Output of a DFT surrogate for known or invented materials (not simulated directly):

* interface between NiAl(110) and LaScO<sub>3</sub>(010) (orthorhombic perovskite structure): ML-r2SCAN+rVV10 with HSE06 band edges n-type barrier height 2.77 eV
* AgInGeSe4 (I-4): ML-r²SCAN (remark: without LO-TO splitting) top zone-centre optical mode 267 cm^-1